crystalline Al3Mo on amorphous ZrO2; ML-r2SCAN meta-GGA (remark: a learned potential made the glass); unrelaxed interfacial separation energy per unit area: 2.09 J m-2
crystalline Ru₃W/a-Al₂O₃ gate stack, with 7 interfacial O atoms per nm²; ML-r2SCAN meta-GGA (remark: a learned potential made the glass); unrelaxed interfacial separation energy per unit area: 1.53 J m-2
crystalline IrN/a-Al₂O₃ gate stack, with 7 interfacial O atoms per nm²; ML-r2SCAN meta-GGA (remark: a learned potential made the glass); unrelaxed interfacial separation energy per unit area: 2.24 J m-2
crystalline MoTiN₂/a-Al₂O₃ gate stack, with 7 interfacial O atoms per nm²; ML-r2SCAN meta-GGA (remark: a learned potential made the glass); unrelaxed interfacial separation energy per unit area: 3.33 J m-2
Lu₃Hf/a-ZrO₂ gate stack; ML-r2SCAN meta-GGA (remark: a learned potential made the glass); unrelaxed interfacial separation energy per unit area: 4.86 J m-2
crystalline W₃Cr/a-HfO₂ gate stack, with 4.5 interfacial O atoms per nm²; ML-r2SCAN meta-GGA (remark: a learned potential made the glass); unrelaxed interfacial separation energy per unit area: 3.01 J m-2
Ir3Ga on amorphous SiO2; ML-r2SCAN meta-GGA (remark: a learned potential made the glass); unrelaxed interfacial separation energy per unit area: 0.43 J m-2
crystalline TiZrN₂/a-Al₂O₃ gate stack; ML-r2SCAN meta-GGA (remark: a learned potential made the glass); unrelaxed interfacial separation energy per unit area: 1.57 J m-2